A fitted model's guesses for materials that may not exist (not simulated directly).

Calculations on R-3c Ga2O3(01-12) on P31c Si3N4(10-10) with ML-r²SCAN+rVV10 with HSE06 band edges yield a valence offset (film less substrate) of -2.1 eV.
Calculations on a film of Ga(010) on Ti-ended CaTiO3(010) with ML-r²SCAN+rVV10 with HSE06 band edges yield an electron barrier of 0.4 eV.
Calculations on orthorhombic BaSn2O5 (barium tin oxide) (No. 55) with ML-HSE06 hybrid DFT yield an electronic permittivity of 3.7.
With ML-r²SCAN+rVV10 with HSE06 band edges, we obtain for the Pb(100)–1L-GeS interface (remark: this method failed a lab check) an electron barrier of 0.9 eV.
With ML-r2SCAN meta-GGA, we obtain for orthorhombic Ra3Be2Cd4P6O24 (No. 51) a hole mass of 7 m_e.
Calculations on tetragonal CaHgSi2P4 (No. 82) with ML-r2SCAN meta-GGA yield a mean electron mass of 0.5 m_e.
Calculations on a (10-10)-oriented surface of rhombohedral GdSiTe3 (No. 148) (from the bulk band edges) with ML-HSE06 hybrid DFT yield an ionization energy of 5.8 eV.
With ML-HSE06 hybrid DFT, we obtain for CaSnO3 (R3c) a predicted band gap of 4.1 eV.